Ce (001)/LaScO3 (100) interface by ML-r2SCAN+rVV10 (remark: this method failed a lab check) → adhesion energy W_ad (capped at twice the metal's surface energy) 1.7 J/m²
Hf6Zn23As (Fm-3m) by ML-r2SCAN → interband part of Im ε(ω) at a photon energy of 0.75 eV 50
SnCo8GaAl2Mn4 (Amm2) by ML-r2SCAN → ε_2 at 633 nm 18
NiCu2SO6 (R3) by ML-r2SCAN+U → bandgap calculated with spin–orbit coupling (SOC) 1.2 eV
Pd2Be3B (P63/mmc) by ML-r2SCAN → interband part of Im ε(ω) at a photon energy of 0.75 eV 30
CuGe3 (P-3m1) by ML-r2SCAN → atomic volume 20 Å3/atom
RaTiF6 (R-3m) by ML-r2SCAN and HSE06 → total intensity of the IR-active modes 3044 km/mol
VSn2TlCl8 (P-1) by ML-r2SCAN+U+rVV10 → E_form (SOC) -1.2 eV per atom